Surrogate-model predictions

Crystal & Theory & Work of separation per unit area [J m-2] \\
\hline
Pm-3m NdCd(111) on P63/mcm Nb5N6(0001) & ML-estimated r2SCAN+rVV10 & 3.32 \\